# Learned estimates of DFT results for known or invented materials (not simulated directly)

Sr₂CuO₂I (space group R-3m), Ce atom occupying a Sr lattice site (CeSr)
functional: ML-DD-RSH-CAM
remark: further charges may be stable
donor level (+/0) above E_v: 4.16 eV